Estimates, from a fitted model

For each compound: ML-estimated band-gap energy [eV]; ML-estimated Debye temperature [K]; ML-estimated coefficient of thermal conductivity [W/(cm K)]; ML-estimated formation enthalpy [eV/at.]
Cd4InAgS6: 2.0, 212, 0.0146, -0.66
BaCu1.75Ag0.25GeSe4: 1.9, 225, 0.0061, -0.8
triclinic K4.8H9C1.2N5O4 (P-1): 4.5, 293, 0.0121, -0.8
Zr0.92Hf0.08S2: 1.8, 268, 0.062, -1.8
platinum difluoride (PtF2): 2.6, 224, 0.091, -1.2
Sb2Te2.55S0.45: 0.38, 173, 0.0098, -0.15
CrSi0.8Ge0.2Te3: 0.36, 220, 0.0115, -0.30
CaYCuS3: 2.6, 323, 0.0183, -1.9